These calculated values have been blurred a little, so none is exact.

The value we adopt for the approximate r²SCAN+rVV10 with HSE06 band edges E_v(SnS) - E_v(TiNBr) of TiNBr on SnS (remark: unreliable, as it has next to no gap; this method failed a lab check: barrier for holes) is about 0.62 eV.
The short answer is that the approximate r²SCAN+rVV10 with HSE06 band edges E_v(MoSeS) - E_v(Mo₀.₂₅W₀.₇₅Se₂) for a bilayer with MoₓW₁₋ₓSe₂ (x = 0.25) on top of MoSeS (remark: this method failed a lab check: barrier for holes) is about -1.13 eV.
Entry for a bilayer with MgAl₂Se₄ on top of WSi₂N₄ (remark: this method failed a lab check: barrier for holes): approximate r²SCAN+rVV10 with HSE06 band edges E_v(WSi₂N₄) - E_v(MgAl₂Se₄) = about -0.16 eV.
If you need the E_v(PtTeS) - E_v(Ca(OH)₂) for a bilayer with Ca(OH)₂ on top of PtTeS (remark: unreliable, as it has next to no gap; this method failed a lab check: barrier for holes), approximate r²SCAN+rVV10 with HSE06 band edges gives 0.0 eV.
Approximate r²SCAN+rVV10 with HSE06 band edges E_v(WS₂) - E_v(PbBi₂Te₄) for PbBi2Te4 on WS2 (remark: this method failed a lab check: barrier for holes): -0.11 eV.
Using approximate r²SCAN+rVV10 with HSE06 band edges, we find that the E_v(WSe₂) - E_v(Mo₀.₅W₀.₅Te₂) for Mo0.5W0.5Te2 on WSe2 (remark: this method failed a lab check: barrier for holes) is about -0.52 eV.
The approximate r²SCAN+rVV10 with HSE06 band edges E_v(Mo₀.₂₅W₀.₇₅Te₂) - E_v(HfSeS) for a bilayer with HfSeS on top of MoₓW₁₋ₓTe₂ (x = 0.25) (remark: unreliable, as it has next to no gap; this method failed a lab check: barrier for holes) is about 1.2 eV.
Q: What is the approximate r²SCAN+rVV10 with HSE06 band edges E_v(ZrNBr) - E_v(antimonene) for antimonene on ZrNBr (remark: this method failed a lab check: barrier for holes)? A: -2.27 eV.
The approximate r²SCAN+rVV10 with HSE06 band edges result for the E_v(MgAl₂Se₄) - E_v(Mo₀.₅W₀.₅Se₂) of a bilayer with MoₓW₁₋ₓSe₂ (x = 0.5) on top of MgAl₂Se₄ (remark: this method failed a lab check: barrier for holes) is -0.1 eV.
The table lists the approximate r²SCAN+rVV10 with HSE06 band edges E_v(WS₂) - E_v(PtSTe) for PtSTe on WS2 (remark: this method failed a lab check: barrier for holes) as -1.23 eV.
The E_v(antimonene) - E_v(WSe₂) that approximate r²SCAN+rVV10 with HSE06 band edges assigns to a bilayer with WSe₂ on top of antimonene (remark: this method failed a lab check: barrier for holes) is 0.36 eV.
Going by approximate r²SCAN+rVV10 with HSE06 band edges, the E_v(SnS₂) - E_v(BN) for a bilayer with BN on top of SnS₂ (remark: this method failed a lab check: barrier for holes) should be -1.01 eV.
Approximate r²SCAN+rVV10 with HSE06 band edges E_v(WS₂) - E_v(MoTeS) for a bilayer with MoTeS on top of WS₂ (remark: this method failed a lab check: barrier for holes): 0.53 eV.
[approximate r²SCAN+rVV10 with HSE06 band edges] The E_v(WSeS) - E_v(BiTeBr) for a bilayer with BiTeBr on top of WSeS (remark: this method failed a lab check: barrier for holes) is about 0.73 eV.
For SnSe2 on InSe (remark: this method failed a lab check: barrier for holes), the E_v(InSe) - E_v(SnSe₂) expected from approximate r²SCAN+rVV10 with HSE06 band edges is about -0.1 eV.
As for a bilayer with LaOBr on top of GeBi₂Te₄ (remark: this method failed a lab check: barrier for holes), the E_v(GeBi₂Te₄) - E_v(LaOBr) with approximate r²SCAN+rVV10 with HSE06 band edges comes out at about 2.7 eV.
For ZrS3 on GeH (remark: unreliable, as it has next to no gap; this method failed a lab check: barrier for holes), the E_v(GeH) - E_v(ZrS₃) expected from approximate r²SCAN+rVV10 with HSE06 band edges is 1.58 eV.
